Surrogate-model predictions

{"compound": "cubic Ti₃AlC(100)/rhombohedral InF₃(11-20)", "method": "surrogate r2SCAN+rVV10", "remark": "this method failed a lab check: work of separation", "work of separation [J/m²]": 2.35}
{"compound": "tetragonal Nb₃B₂(111)/trigonal Hf₂N₂S(01-11)", "method": "surrogate r2SCAN+rVV10", "remark": "this method failed a lab check: work of separation", "work of separation [J/m²]": 2.68}
{"compound": "P-6m2 WC(10-11) on P-62m Pd2Si(11-21)", "method": "surrogate r2SCAN+rVV10", "work of separation [J/m²]": 3.35}
{"compound": "cubic TaIr₃(111)/cubic SrTe(100)", "method": "surrogate r2SCAN+rVV10", "remark": "this method failed a lab check: work of separation", "work of separation [J/m²]": 1.43}
{"compound": "hexagonal Dy(10-10)/tetragonal Ti₄O₅(100)", "method": "surrogate r2SCAN+rVV10", "work of separation [J/m²]": 2.77}
{"compound": "hexagonal WB₂(10-12)/cubic VN(100)", "method": "surrogate r2SCAN+rVV10", "work of separation [J/m²]": 2.84}
{"compound": "cubic PbTe(100)/tetragonal Rb₂CaH₄(001)", "method": "surrogate r2SCAN+rVV10", "work of separation [J/m²]": 0.34}
{"compound": "tetragonal CoPt(101)/tetragonal V₃S(101)", "method": "surrogate r2SCAN+rVV10", "work of separation [J/m²]": 3.77}
{"compound": "cubic Pd(111)/cubic Al(110)", "method": "surrogate r2SCAN+rVV10", "work of separation [J/m²]": 4.24}
{"compound": "cubic NbRh₃(110)/orthorhombic YCrO₃(100)", "method": "surrogate r2SCAN+rVV10", "remark": "this method failed a lab check: work of separation", "work of separation [J/m²]": 2.92}
{"compound": "C2/m TaSb2(001) on Fm-3m ScB12(110)", "method": "surrogate r2SCAN+rVV10", "work of separation [J/m²]": 3.55}
{"compound": "P21/c TaON(100) on P21/c La2SiO5(100)", "method": "surrogate r2SCAN+rVV10", "work of separation [J/m²]": 1.43}